Machine-learning estimates for real and hypothetical materials (not simulated directly):

Task: estimate the ML-r2SCAN with HSE06's shift result for amorphous 78La2O3·22Y2O3 (remark: a learned potential made the glass; this method failed a lab check).
Answer: predicted band gap energy by the Tauc method 4.93 eV

Task: estimate the ML-r2SCAN result for a neutral O vacancy in Al2TiO4(AsO4) [Pmmn] (O-rich).
Answer: formation energy 0.38 eV

Task: estimate the ML-r2SCAN with HSE06 band edges result for Nb3Te/AlGaN2 (000-1) (remark: this method failed a lab check).
Answer: φBn 1.73 eV

Task: estimate the ML-r2SCAN result for La2CuGa10 [I4/mmm].
Answer: shear modulus 35.0 GPa

Task: estimate the ML model of a dielectric-dependent hybrid + SOC result for the interface of PbZr0.25Ti0.75O3 with LaScO3, (001) orientation, at the in-plane lattice constant of CaSnO3 (remark: this method failed a lab check).
Answer: ΔEv (PbZr0.25Ti0.75O3 relative to LaScO3) 1.02 eV

Q: What does ML-HSE06 give for CeGaO3 [I4/mmm]?
A: The predicted VBM–CBM gap is 3.08 eV.

Task: estimate the ML-r2SCAN+rVV10 result for the IrO2 (110)/1L-SnSe junction.
Answer: ideal work of separation (unrelaxed) 2.49 J m-2

Q: What does ML-r2SCAN give for a-SiO2/(Ho,P)Ox/a-HfO2 (Ho:P = 75:25 in the interlayer) (remark: a learned potential made the glass; this method failed a lab check; the HfO2 is largely crystalline)?
A: The threshold-voltage change (ΔVTH) is -0.316 V.

Task: estimate the ML-r2SCAN with HSE06 band edges result for interstitial F in Ca2Mg2Ti2Al2O11 [Pm] (in the growth that favours it most) (remark: further charges may be stable).
Answer: formation energy with the Fermi level at midgap 3.09 eV

Task: estimate the ML-r2SCAN result for La2(SeO3)3 [P-1].
Answer: valence-band hole effective mass 5.7 m₀

Task: estimate the ML-HSE06 result for RaPdTe [Cmcm].
Answer: predicted VBM–CBM gap 0.82 eV

Q: What does ML-r2SCAN+rVV10 with HSE06 band edges give for orthorhombic Cu3Sn (100) on a cubic GaP (111)B substrate (remark: this method failed a lab check)?
A: The φBn is 1.42 eV.

Task: estimate the ML-HSE06 + SOC result for the interface of In0.625Al0.1875Ga0.1875As with AlAsSb (Sb content 37.5%), (001) orientation, at the in-plane lattice constant of GaAs (remark: this method failed a lab check).
Answer: ΔEc (AlAs0.625Sb0.375 relative to In0.625Al0.1875Ga0.1875As) 0.35 eV

Q: What does ML-r2SCAN with HSE06 band edges give for In-site F (FIn) in InPS4 [I-4] (in the growth limit that most favours this defect) (remark: further charges may be stable)?
A: The formation energy with the Fermi level at midgap is 1.34 eV.

Q: What does ML-r2SCAN give for Na2VSi2RhO9 [P2_1]?
A: The optical dielectric constant is 4.51.

Q: What does ML-r2SCAN give for Ga as a dilute alloying solute in Al [P6_3/mmc]?
A: The solution enthalpy referenced to the pure solute element is 0.36 eV.

Task: estimate the ML-r2SCAN with HSE06 band edges result for TiPdGe on 4H-SiC(000-1) (remark: this method failed a lab check).
Answer: φBn 0.74 eV

Q: What does ML-r2SCAN give for CsBa(N3)3 [C2/c] (remark: without LO-TO splitting)?
A: The ω_max(Γ) is 2168 cm-1.

Task: estimate the ML-r2SCAN result for LaPdRhZn [R3m].
Answer: predicted VBM–CBM gap 0.00 eV

Task: estimate the ML-HSE06 + SOC result for the interface of InGaP (In content 56.25%) with InGaP (In content 6.25%), (001) orientation, at the in-plane lattice constant of Al0.6875Ga0.3125P (remark: this method failed a lab check).
Answer: ΔEv (In0.5625Ga0.4375P relative to In0.0625Ga0.9375P) 0.21 eV

Q: What does ML-r2SCAN+rVV10 with HSE06 band edges give for the Os (0001)/1L-InSe junction (remark: this method failed a lab check)?
A: The φBn is 0.74 eV.

Q: What does ML-r2SCAN give for a neutral N monovacancy (VN) in Li3Be2ZnN3 [Pca2_1] (nitrogen chemical potential at its upper limit)?
A: The formation energy is 4.13 eV.

Q: What does ML-r2SCAN+rVV10 give for amorphous 42.6In2O3-21.3Ta2O5-36.1SnO2 (mol%) (remark: a learned potential made the glass)?
A: The energy of formation is -2.18 eV atom⁻¹.

Task: estimate the ML-r2SCAN and HSE06 result for CsRb2GeF7 [P4/mbm].
Answer: static k value 7.3